Values estimated by a neural network for real and hypothetical materials.

We ran ML-r²SCAN on Ho2Ta10Fe14Ge4B7 [Cmcm] and found that its modulus of elasticity in shear is 127 GPa.
We ran ML-r²SCAN on SrGd2PtO5 [P4/mbm] (at T = 300 K) and found that its κ_L (isotopically pure) is 2.50 W/m·K.
When Li2TeO4 [P4122] is calculated with ML-HSE (remark: without LO-TO splitting), the highest phonon wavenumber at q = 0 (without LO–TO splitting) is 806 1/cm.
We ran ML-r2SCAN+rVV10 on a bilayer of ScGeTe3 (remark: this method failed a lab check) and found that its W_sep is 0.284 J/m².
We ran ML-r2SCAN+rVV10 on BiTa2S7 [C2/m] and found that its predicted band gap E_g is 0.00 eV.
We ran ML-r²SCAN on ScZn on Si(110) and found that its specific interfacial energy is -0.13 J/m².
We ran ML-r2SCAN with HSE06 band edges on Li incorporated on the Ca sublattice in Ca2GeO4 (dicalcium germanate) [Pnma] (remark: further charges may be stable) and found that its (0/-) CTL above the VBM is 1.75 eV.
We ran an ML model of a dielectric-dependent hybrid + SOC on LaAl0.5In0.5O3/AgTa0.5Sb0.5O3 on GdScO3(001) (remark: this method failed a lab check) and found that its E_c(AgTa0.5Sb0.5O3) - E_c(LaAl0.5In0.5O3) is -2.19 eV.
When NiPd4Pt [C2/m] is calculated with ML-r²SCAN, the bare plasma frequency ω_pl is 5.44 eV.
We ran ML-r²SCAN on HfSi2 on top of GaP(001) and found that its specific interfacial energy is 0.25 J/m².
We ran ML-r2SCAN+rVV10 on amorphous Ga11Ge22Se6S61 (remark: a learned potential made the glass) and found that its formation energy is -0.34 eV/atom.
When 1L WSe2 on a V(100) electrode is calculated with ML-r2SCAN+rVV10, the work of separation without relaxation is 1.81 J/m².